Estimates from a network trained on simulations (not calculations).

ML-r2SCAN+U predicts that Au2V2O7 [P-1] (at 300 K) has an isotopically pure lattice thermal conductivity of 2.6 W/(m K).